## Ca2Cu3Si [No. 194]
ML-r2SCAN results
ρλ along the most favorable axis: 14.5 ×10⁻¹⁶ Ω m²